Compound  Method  Remark  Cation coordination number (mean)
melt-quenched amorphous (Al2O3)0.397(TiO2)0.473(K2O)0.13  ML-r2SCAN+rVV10  a learned potential made the glass  5.2